# Values estimated by a neural network for materials that may not exist (not calculations)

[ML-hybrid DFT (HSE06)] ScVMn₂O₈ (space group Imm2): enthalpy of formation = -2.29 eV atom⁻¹
[ML-DFT (r2SCAN)] In12Ga11Ge2P23 (space group Pm): enthalpy of formation = -0.38 eV atom⁻¹
[ML-DFT (r2SCAN)] Mo3Se2Te2 (space group C2/m): enthalpy of formation = -0.36 eV atom⁻¹
[ML-r2SCAN+rVV10] La₈Be₃Se₄S (space group R3̄m): enthalpy of formation = -1.39 eV atom⁻¹